Surrogate-model predictions

compound & method & remark & work of separation W$_{sep}$ [J/m²] \\
\hline
P42/mnm RuO2(101) on Fm-3m Pd(100) & estimated r2SCAN+rVV10 & - & 2.32 \\
Rh (100)/Mg$_3$NF$_3$ (100) interface & estimated r2SCAN+rVV10 & this method failed a lab check: work of separation & 1.72 \\
WN (10$\bar{1}$2)/Si (110) interface & estimated r2SCAN+rVV10 & this method failed a lab check: work of separation & 3.59 \\
hexagonal CdSe (0001)A covered by rhombohedral RbLaS2 (0001) & estimated r2SCAN+rVV10 & - & 0.24 \\
SmRh (110)/InGaAs$_2$ (112) [zincblende (110)] interface & estimated r2SCAN+rVV10 & this method failed a lab check: work of separation & 1.95 \\
Pm-3m PrHg(110) on I4/mmm SrO2(001) & estimated r2SCAN+rVV10 & this method failed a lab check: work of separation & 2.91 \\
B (10$\bar{1}$1)/6H SiC (10$\bar{1}$0) interface & estimated r2SCAN+rVV10 & - & 3.59 \\
I4/mcm AgAuF4(110) on F-43m GaP(110) & estimated r2SCAN+rVV10 & - & 1.54 \\